Surrogate-model predictions

| Formula | Symmetry | Case | Theory | Remark | Result |
|---|---|---|---|---|---|
| wurtzite ZnO | P63mc | Al on Zn's site next to C on Zn's site | ML-estimated HSE06 hybrid DFT | shallow levels aren't counted | transition level ε(+/3+) measured from the VBM 1.82 eV |
| TiO2 | I41/amd | Br migration by the vacancy mechanism, anatase, on O's site, paired with a vacancy of O, charge +3 | estimated r2SCAN meta-GGA | - | migration barrier 2.01 eV |
| hexagonal La2O3 | P-3m1 | Nb_La–C_O complex | estimated HSE06 hybrid DFT | shallow levels aren't counted | transition level ε(0/+) measured from the VBM 3.12 eV |
| GaP | F-43m | Sb migration by the interstitial mechanism, zinc-blende, charge -1 | ML-estimated r2SCAN meta-GGA | - | migration barrier 0.79 eV |
| cubic GaAs | - | Br on As's site next to C on As's site | ML-HSE06 hybrid DFT | shallow levels aren't counted | transition level ε(−/+) measured from the VBM 1.25 eV |
| wurtzite GaN | - | V_Ga–Re_Ga complex | estimated HSE06 hybrid DFT | - | Eb ((Re_Ga-V_Ga)^0 formed from Re_Ga^+ + V_Ga^-, energy released on pairing) 2.82 eV |
| α-Al2O3 | R-3c | Fe on Al's site next to Re on Al's site | ML-estimated HSE06 hybrid DFT | - | Eb ((Fe_Al-Re_Al)^- formed from Fe_Al^- + Re_Al^0, energy released on pairing) 0.6 eV |
| rutile SnO2 | P42/mnm | Co_i–Ga_Sn complex | surrogate HSE06 hybrid DFT | - | Eb ((Ga_Sn-Co_i)^2+ formed from Ga_Sn^0 + Co_i^2+, energy released on pairing) 1.66 eV |
| monoclinic ZrO2 | - | O_i–Ga_Zr complex | ML-HSE06 hybrid DFT | - | Eb ((Ga_Zr-O_i)^+ formed from Ga_Zr^- + O_i^2+, energy released on pairing) 1.36 eV |
| SiC | P63mc | diffusion of the Ca_Si-V_Si complex, 4H, q = 0 | ML-estimated HSE06 hybrid DFT | - | migration barrier 5.59 eV |
| wurtzite AlN | P63mc | V_N–Al_N complex | ML-predicted HSE06 hybrid DFT | - | Eb (neutral pair from neutral constituents, energy released on pairing) 1.92 eV |
| monoclinic Ga2O3 | - | Ti_Ga–Ti_Ga complex | surrogate HSE06 hybrid DFT | - | Eb ((Ti_Ga-Ti_Ga)^0 formed from Ti_Ga^0 + Ti_Ga^0, energy released on pairing) 0 eV |
| monoclinic HfO2 | P21/c | interstitial Li next to interstitial O | estimated HSE06 hybrid DFT | shallow levels aren't counted | transition level ε(+/2+) measured from the VBM 0.6 eV |
| LaAlO3 | R-3c | H migration by the interstitial mechanism, rhombohedral, charge +1 | surrogate HSE06 hybrid DFT | - | migration barrier 0.47 eV |
| MgO | Fm-3m | Nb migration by the vacancy mechanism, rock-salt, on Mg's site, paired with a vacancy of Mg, charge 0 | ML-estimated r2SCAN meta-GGA | - | migration barrier 3.36 eV |
| zinc-blende Si0.5Ge0.5 | - | Ni_Ge–C_Si complex, ordered mixed crystal | ML-predicted HSE06 hybrid DFT | - | Eb ((C_Si-Ni_Ge)^0 formed from C_Si^0 + Ni_Ge^0, energy released on pairing) 0.41 eV |
| ZrSiO4 | I41/amd | Be on Si's site next to Zr on Si's site | ML-predicted HSE06 hybrid DFT | - | Eb (neutral pair from neutral constituents, energy released on pairing) 0.68 eV |
| C | Fd-3m | Mo migration by the interstitial mechanism, diamond-cubic, charge +1 | surrogate r2SCAN meta-GGA | - | migration barrier 2.74 eV |
| CaF2 | Fm-3m | Se on F's site next to Zn on Ca's site | ML-HSE06 hybrid DFT | shallow levels aren't counted | transition level ε(3−/−) measured from the VBM 8.78 eV |
| cubic In2O3 | - | C_i–Ca_In complex | estimated HSE06 hybrid DFT | shallow levels aren't counted | transition level ε(+/3+) measured from the VBM 2.36 eV |
| CuAu-I ordered In0.5Ga0.5As | P-4m2 | C_i–Ag_In complex, ordered mixed crystal | ML-estimated HSE06 hybrid DFT | shallow levels aren't counted | donor ionization energy (0/+) 0.61 eV |
| GeO2 | P42/mnm | Mo migration by the interstitial mechanism, rutile, charge +2 | ML-estimated HSE06 hybrid DFT | - | migration barrier 1.84 eV |
| lithium tantalum oxide LiTaO3 | R3c | Si interstitial migration, rhombohedral, q = -2 | surrogate HSE06 hybrid DFT | - | migration barrier 1.22 eV |
| ceria (CeO2) | Fm-3m | Sc_Ce–N_O complex | surrogate HSE06 hybrid DFT | - | Eb ((N_O-Sc_Ce)^3+ formed from N_O^4+ + Sc_Ce^-, energy released on pairing) 1.58 eV |